Output of a DFT surrogate for known or invented materials (not calculations)

When the InAsP (P fraction 0.0625)/AlAsP (P fraction 0.1875) interface, coherently strained to (001)-oriented GaAs is calculated with ML-HSE06 + spin-orbit coupling (remark: this method failed a lab check), the hole barrier from the first layer into the second is 0.9 eV.

When the In0.3125Ga0.6875As0.375P0.625/AlGaAs (Al fraction 0.375) interface, coherently strained to (001)-oriented GaAs is calculated with ML-HSE06 + spin-orbit coupling (remark: this method failed a lab check), the hole barrier from the first layer into the second is 0.0 eV.

We ran ML-HSE06 + spin-orbit coupling on the InAs/In0.8125Al0.1875As0.8125Sb0.1875 interface, coherently strained to (001)-oriented Al0.875Ga0.125Sb (remark: this method failed a lab check) and found that its hole barrier from the first layer into the second is -0.1 eV.

When the AlGaAs (Al fraction 0.5)/Al0.9375Ga0.0625As0.9375P0.0625 interface, coherently strained to (001)-oriented GaAs is calculated with ML-HSE06 + spin-orbit coupling (remark: this method failed a lab check), the hole barrier from the first layer into the second is 0.3 eV.

We ran ML-HSE06 + spin-orbit coupling on the AlGaSb (Al fraction 0.1875)/Al0.6875Ga0.3125As0.4375Sb0.5625 interface, coherently strained to (001)-oriented In0.6875Al0.3125P (remark: this method failed a lab check) and found that its hole barrier from the first layer into the second is 0.7 eV.

We ran ML-HSE06 + spin-orbit coupling on the AlGaAs (Al fraction 0.375)/GaAs interface, coherently strained to (110)-oriented Ge (remark: this method failed a lab check) and found that its hole barrier from the first layer into the second is -0.2 eV.

We ran ML-HSE06 + spin-orbit coupling on the In0.1875Ga0.8125As0.3125Sb0.6875/In0.375Al0.625As0.625Sb0.375 interface, coherently strained to (001)-oriented In0.125Al0.875Sb (remark: this method failed a lab check) and found that its hole barrier from the first layer into the second is 0.4 eV.

When the AlGaAs (Al fraction 0.3125)/GaAsP (P fraction 0.75) interface, coherently strained to (001)-oriented GaAs is calculated with ML-HSE06 + spin-orbit coupling (remark: this method failed a lab check), the hole barrier from the first layer into the second is 0.0 eV.

We ran ML-HSE06 + spin-orbit coupling on the AlGaN (Al fraction 0.1875)/ZnO interface, coherently strained to (0001)-oriented In0.3125Al0.6875N (remark: this method failed a lab check) and found that its hole barrier from the first layer into the second is -0.1 eV.

When In0.25Ga0.75As0.125Sb0.875/AlAs0.125Sb0.875 on GaSb(001) is calculated with ML-HSE06 + spin-orbit coupling (remark: this method failed a lab check), the hole barrier from the first layer into the second is 0.5 eV.

When the InAlAs (In fraction 0.75)/AlGaSb (Al fraction 0.5625) interface, coherently strained to (001)-oriented Al0.4375Ga0.5625Sb is calculated with ML-HSE06 + spin-orbit coupling (remark: this method failed a lab check), the hole barrier from the first layer into the second is -0.4 eV.

We ran ML-HSE06 + spin-orbit coupling on the Al0.875Ga0.125As0.5Sb0.5/InAsP (P fraction 0.875) interface, coherently strained to (001)-oriented AlSb (remark: this method failed a lab check) and found that its hole barrier from the first layer into the second is 0.2 eV.